Estimates, from a fitted model

# ML-estimated work function [electron volts]; ML-estimated highest phonon frequency [meV]; ML-estimated ΔH_f [eV atom⁻¹]
Nd0.9Gd0.1B5.86 = 3.13 153 -0.49
Ni3Rh2S6 = 5.26 46.4 -0.50
P6_3/mmc Tm0.25Y0.75 = 3.14 18.1 -0.09
AgBi(PO3)2 = 5.27 138 -1.86
La0.77Ca0.23Sn6 = 4.04 20.8 -0.34
CsRu2P2 = 1.57 57.0 -0.70
CCuNO = 5.28 285 -0.30
Sm0.97Nd0.03 = 2.80 15.3 -0.04